Surrogate-model predictions (not first-principles results)

We ran ML-r2SCAN+rVV10 on monolayer GaS on Co(0001) and found that its unrelaxed W<sub>sep</sub> is 0.85 J m⁻².
We ran ML-r2SCAN+rVV10 on the 1T-TaSe<sub>2</sub>/ML HfSe<sub>2</sub> junction and found that its unrelaxed W<sub>sep</sub> is 0.26 J m⁻².
When the Ru(10-10)/ML phosphorene junction is calculated with ML-r2SCAN+rVV10, the unrelaxed W<sub>sep</sub> is 5.21 J m⁻².
When the TaSe<sub>2</sub>/ML InSe junction is calculated with ML-r2SCAN+rVV10, the unrelaxed W<sub>sep</sub> is 0.24 J m⁻².
We ran ML-r2SCAN+rVV10 on the Os(0001)/ML WSi<sub>2</sub>N<sub>4</sub> junction and found that its unrelaxed W<sub>sep</sub> is 0.45 J m⁻².
We ran ML-r2SCAN+rVV10 on the Ta(111)/ML GaSe junction and found that its unrelaxed W<sub>sep</sub> is 5.28 J m⁻².
When the Ti<sub>3</sub>C<sub>2</sub>Cl<sub>2</sub>/ML GeSe junction is calculated with ML-r2SCAN+rVV10, the unrelaxed W<sub>sep</sub> is 0.27 J m⁻².
We ran ML-r2SCAN+rVV10 on the Nb(110)/ML GeS junction and found that its unrelaxed W<sub>sep</sub> is 4.92 J m⁻².